Rough figures, taken from calculations and perturbed at random

A complex of substitutional O on the N sublattice and a S_N substitution in cubic BN was studied in approximate HSE06, where its pair binding energy for a Fermi level at mid-gap equals -0.74 eV.

A vacancy on the C site beside a Mg atom occupying a Si site in 4H-SiC (P63mc) was studied in approximate HSE06, where its binding energy (positive if they attract) (Mg_Si(-1) + v_C(+2) → Mg_Si–v_C(+1)) equals 2.74 eV.

Within approximate HSE06, Ca replacing an Y atom paired with a missing Y atom in cubic Y2O3 (Ia-3) (remark: Ca_Y–v_Y(-4) may not be converged) is found to have a binding energy (positive if they attract) (Ca_Y(-1) + v_Y(-3) → Ca_Y–v_Y(-4)) of -0.68 eV.

Within approximate HSE06, the 1NN complex of a single Mg vacancy with N substituting for O in rock-salt MgO (remark: N_O–v_Mg(+5) may not be converged; N_O–v_Mg can rearrange into a lower defect; N_O(+4) may not be converged) is found to have a complex binding energy, N_O(+4) + v_Mg(+1) → N_O–v_Mg(+5) of 5.42 eV.

Within approximate HSE06, a single B atom replacing Si and one Se atom in place of a host Si atom side by side in silicon is found to have a binding energy at E_F = the valence band's top of 1.24 eV.

N on O's site next to a vacancy of In in bixbyite In2O3 was studied in approximate HSE06, where its association energy for N_O(0) + v_In(0) → N_O–v_In(0) equals 3.56 eV.

Ca substituting for Hf in the first coordination shell of interstitial Li in monoclinic HfO2 was studied in approximate HSE06 (remark: the host may rearrange around Ca_Hf(0)), where its binding energy (positive if they attract) (between neutral defects) equals 4.96 eV.

Within approximate HSE06, one Al atom in place of a host Zr atom next to W at a site normally held by Hf in Hf0.5Zr0.5O2 in hafnia's polar orthorhombic form, with Hf and Zr in alternate (001) planes (remark: some electrons of Al_Zr–W_Hf(-4) may be the host's own; some electrons of W_Hf(-6) may be the host's own; W_Hf(-6) may not be converged; the host may rearrange around W_Hf(-6)) is found to have a binding energy (positive if they attract) (Fermi level at the conduction band's bottom) of -0.41 eV.

Ga on Ge's site next to interstitial H in diamond-cubic Ge was studied in approximate HSE06, where its binding energy (Fermi level at the valence band's top) equals 0.45 eV.

Within approximate HSE06, a nearest-neighbor pair of a hydrogen atom at an interstitial site and a missing titanium atom in rutile (TiO2) (remark: sensitive to the host's soft mode) is found to have a reaction energy gain for v_Ti(-4) + H_i(+1) → v_Ti–H_i(-3) of 0.44 eV.

Within approximate HSE06, a complex of a Ca atom occupying an Al site and Zr replacing an Al atom in w-AlN is found to have an equilibrium binding energy at the conduction band's bottom of -0.28 eV.

Within approximate HSE06, P on C's site next to P on C's site in C (Fd-3m) (remark: P_C–P_C(0) has rearranged away from the named sites; the host may rearrange around P_C–P_C(0)) is found to have a binding energy with pair and constituents neutral of 1.1 eV.

Within approximate HSE06, a complex of La replacing an Al atom and a H_i interstitial in α-Al2O3 is found to have a binding energy (positive if they attract) (between neutral defects) of 0.28 eV.

Within approximate HSE06, N substituting for O as a nearest neighbour of In at a site normally held by Ga in beta-Ga2O3 (C2/m) (remark: In_Ga–N_O(+5) can rearrange into a lower defect; the host may rearrange around In_Ga–N_O(+5); In_Ga–N_O(+5) may not be converged) is found to have a binding energy associated with In_Ga(0) + N_O(+4) + h⁺ → In_Ga–N_O(+5) of -1.81 eV.

Se on S's site next to W on Mo's site in bulk 2H-MoS2 was studied in approximate HSE06, where its pair binding energy (Se_S(0) + W_Mo(0) → Se_S–W_Mo(0)) equals -0.35 eV.

Tantalum replacing a zirconium atom next to an extra, interstitial hydrogen atom in monoclinic ZrO2 was studied in approximate HSE06, where its binding energy associated with Ta_Zr(0) + H_i(-1) → Ta_Zr–H_i(-1) equals 0.23 eV.